Rough figures, taken from calculations and perturbed at random.

For a system consisting of Sn in a void of the film (site 1, with 4 Ti and 5 Si as neighbours) at a contact of amorphous Ti0.50Si0.50 on Si, sample 23, the approximate r2SCAN (Ansatz, unrelaxed, k points: 2, spin orbit: False) E_seg (bulk → site) is about 0.94 eV.
In this work, the Eb (neutral defects, positive = bound) for the N_S-Ta_Mo complex in molybdenite (MoS2) (P63/mmc) at the approximate hybrid DFT (HSE06) level is 0.09 eV.
System: the P_Si-Si_N complex in beta-Si3N4 (remark: P_Si–Si_N(0) can rearrange into a lower defect; P_Si–Si_N can rearrange into a lower defect); functional: approximate hybrid DFT (HSE06); Eb (neutral defects, positive = bound): about 5.4 eV.
Here the highest saddle-point energy for solute jumps for diffusion of the La_Y-Va_Y complex in bixbyite Y2O3 (charge state -3) is given by approximate hybrid DFT (HSE06) as about 2.8 eV.
For the barrier height for holes going from PdF4 to ZnSnP2 of tetragonal ZnSnP2(101) with an orthorhombic PdF4(110) overlayer, approximate r2SCAN+rVV10 with HSE06 band edges yields about -1.44 eV.
Within approximate r2SCAN+rVV10 with HSE06 band edges, the barrier height for electrons going from GaN to CsS for hexagonal GaN(11-20) with an orthorhombic CsS(011) overlayer comes to about 0.4 eV.
Estimated Wad (unrelaxed) for the TaS2/1L InSe junction (approximate r2SCAN+rVV10): 0.11 J/m2.
For the interfacial segregation energy relative to bulk GaN for As_N at the In0.25Ga0.75N/GaN(0001) interface (2.85×10¹⁴ cm⁻²), the approximate hybrid DFT (HSE06) value is about -0.42 eV.
Note on diffusion of the Ag_Ir-Va_Ir complex in fcc Ir: E_f^vac with approximate DFT (r2SCAN) is 1.58 eV.
Using approximate hybrid DFT (HSE06), we find that the E(+2/+1) - E_VBM for Mg on Al's site next to Y on Al's site in alpha-Al2O3 (R-3c) is -0.2 eV.
Applied to diffusion of the C_O-Va_O complex in bixbyite Y2O3 (charge state 0), approximate hybrid DFT (HSE06) gives the highest saddle-point energy for solute jumps as 2.44 eV.
[approximate hybrid DFT (HSE06)] The E_CBM - E(0/−1) for a complex of a substitutional Au atom and a vanadium interstitial defect in c-Si is about 0.3 eV.
Evaluating the n-type SBH for cubic LaPd3(111) on rhombohedral B(10-11) (remark: this method failed a lab check: a barrier's change between two metals on one substrate) with approximate r2SCAN+rVV10 with HSE06 band edges gives 1.81 eV.
Method: approximate hybrid DFT (HSE06); property: metastable E(+2/+1) - E_VBM; structure: the C_O-Va_O complex in beta-Ga2O3 (C2/m); value: 2.8 eV.
Result for O as an interstitial at the interface of Si0.5Ge0.5 on Si(110) (1.19×10¹⁴ per cm²) (remark: the alloy is an ordered stand-in), approximate DFT (r2SCAN) level, interfacial segregation energy relative to bulk Si0.5Ge0.5: about 0.02 eV.
Estimated W_sep for C2/m As2Te3(001) on P-3m1 SrZn2P2(0001) (approximate r2SCAN+rVV10): 0.8 J/m2.
